Estimates from a network trained on simulations for materials that may not exist.

ML-r2SCAN+rVV10 gives Sn2Ni2Ba6Ge5 in I-4 a shear modulus G of 21.9 GPa.

ML-r2SCAN+rVV10 predicts that RhRb28S7F18 in C2 has a shear modulus G of 10.5 GPa.

ML-r2SCAN+rVV10 predicts that Lu2Ge2O7 in C2/m has a shear modulus G of 55 GPa.

ML-r2SCAN predicts that RhPt4Ni2La2Sr8 in P6_3/mmc has a shear modulus G of 18.2 GPa.